compound; symmetry; case; method; remark; result
amorphous B58Si19H17Ta6 at 2.239 g/cm³; -; -; ML-r2SCAN+rVV10; a learned potential made the glass; Young's modulus 178 GPa
P42/mnm TiO2(100) on I-42d CuInSe2(101); -; -; ML-r2SCAN+rVV10 with HSE06 band edges; -; valence offset (film less substrate) -2.48 eV
BiSc(BO₃)₂; C2; -; ML-HSE06; -; predicted band gap 5.18 eV
BiIn₃S₆; P2₁/m; -; ML-r2SCAN+rVV10; -; formation energy -0.68 eV per atom
CdHg₉Te₅SO₄; Cmcm; -; ML-PBEsol; -; predicted band gap 0.00 eV
crystalline WZrC₂/a-Al₂O₃ stack; -; -; ML-r2SCAN; a learned potential made the glass; unrelaxed work of separation 1.44 J/m²
TiSi₃/a-HfO₂ stack, with 4.5 O/nm² at the interface; -; -; ML-r2SCAN; a learned potential made the glass; unrelaxed work of separation 3.20 J/m²
MnFe₇Ge₆B₄; Immm; Mn and Fe on each other's sites, charge: 0; ML-r2SCAN; -; energy to exchange two nearby atoms 0.12 eV